ErIn7O12 [C2/c, #15] by ML-r2SCAN → mean linear CTE at room temperature 6.3 ppm/°C
Pt2Pd3Ni4 [C2/m, #12] by ML-r²SCAN, quasi-harmonic to first order → mean linear thermal expansion coefficient at room temperature from r2SCAN 11.9 ppm/°C
FeNb3DyB3 [P4/nmm, #129] by ML-r²SCAN+rVV10, quasi-harmonic to first order → mean linear thermal expansion coefficient at room temperature from r2SCAN 6.2 ppm/°C
Fe2SrO4 [Cmc21, #36] by ML-r²SCAN+U → mean linear CTE at room temperature 8.5 ppm/°C
Sc2W [P63/mmc, #194] by ML-r2SCAN → mean linear CTE at room temperature 7.6 ppm/°C
Al6Hf3Se10S5 [P-1, #2] by ML-r²SCAN, quasi-harmonic to first order → mean linear thermal expansion coefficient at room temperature from r2SCAN 10.6 ppm/°C
tantalum(V) oxybromide [P42/mnm, #136] by ML-r2SCAN → mean linear CTE at room temperature 19.8 ppm/°C
Y5Ga6FeS [Pm-3m] by ML-r²SCAN, quasi-harmonic to first order → mean linear thermal expansion coefficient at room temperature from r2SCAN 13.8 ppm/°C
AuGe3 [Pn-3m, #224] by ML-r2SCAN → mean linear CTE at room temperature 15.8 ppm/°C
Cs4As3P3 [Pnna] by ML-r²SCAN+rVV10, quasi-harmonic to first order → mean linear thermal expansion coefficient at room temperature from r2SCAN 26.9 ppm/°C
Sc2GdNa2RbTe6 [P-3m1, #164] by ML-r²SCAN+rVV10, quasi-harmonic to first order → mean linear thermal expansion coefficient at room temperature from r2SCAN 17.1 ppm/°C
NiFe2Th9C4N8 [C2/m, #12] by ML-r²SCAN, quasi-harmonic to first order → mean linear thermal expansion coefficient at room temperature from r2SCAN 6.8 ppm/°C